Surrogate-model predictions

Within estimated HSE06, Au on Si's site next to Ni on Si's site in SiGe, ordered as zinc blende (the real alloy is random) is found to have a charge-neutral pair binding energy of 0.35 eV. Within ML-estimated HSE06, the nearest-neighbour pair of Ga occupying one Al site and Te on the O sublattice in α-Al2O3 is found to have a binding energy with the Fermi level at the conduction band's bottom of 1.04 eV. Within surrogate r2SCAN, Ca interstitial in the +2 charge state in CdTe (F-43m) (zinc-blende) is found to have a diffusion barrier of 0.94 eV. Within ML-estimated r2SCAN, the Pt interstitial carrying total charge 0 in InP (zinc-blende) is found to have a kinetic barrier to long-range diffusion of 0.74 eV. Within surrogate HSE06, the nearest-neighbour configuration of the Be_Zr substitutional defect and the Ag_Hf substitutional defect in HfZrO4 (Pc) (an ordered alloy) (remark: shallow levels aren't counted) is found to have an energy of the 0/-1 transition above the valence band top of 0.96 eV. Within estimated HSE06, the Nb_C-Ti_Si complex in 4H-SiC (remark: shallow levels aren't counted) is found to have a transition level above valence band (+2/+1) of 0.39 eV. The Y_B-V_B pair in BN (F-43m) was studied in ML-HSE06, where its E_B (neutral) equals 2.24 eV. Within estimated HSE06, Y in place of one Si atom beside Ca on the Si site in orthorhombic Si2N2O is found to have a neutral binding energy of 1.27 eV. A complex of K on the Sr site and a Sn_Sr substitution in antiferrodistortive SrTiO3 was studied in estimated HSE06, where its complex binding energy, K_Sr(-1) + Sn_Sr(0) → K_Sr–Sn_Sr(-1) equals -0.05 eV. Within ML-HSE06, B on La's site next to Sn on Al's site in rhombohedral LaAlO3 is found to have a Fermi-level-dependent binding energy at mid-gap of 0.47 eV. A nearest-neighbor pair of substitutional selenium on the oxygen sublattice and a lutetium atom occupying a hafnium site in polar orthorhombic HfO2 was studied in ML-estimated HSE06, where its binding energy (Fermi level at mid-gap) equals 0.09 eV. S in interstitial configuration with charge +1 in α-quartz SiO2 was studied in ML-estimated HSE06, where its energy barrier for diffusion (excluding formation) equals 0.89 eV. Within ML-HSE06, the Fe_i defect paired with one K atom in an interstitial position at nearest-neighbour distance in A-type La2O3 is found to have a binding energy (attraction positive) for Fe_i(+2) + K_i(+1) → Fe_i–K_i(+3) of -0.09 eV. Sn substituting C and migrating via a C vacancy in TiC (rock-salt) was studied in surrogate r2SCAN, where its migration barrier equals 5.82 eV. A nearest-neighbor pair of Ta replacing a Ga atom and substitutional Ga on the N sublattice in wurtzite GaN was studied in surrogate HSE06, where its complex binding energy for total charge +1 equals 1.95 eV. The +3 state of P interstitial in BeO (P63mc) (wurtzite) was studied in estimated HSE06, where its migration barrier equals 2.4 eV.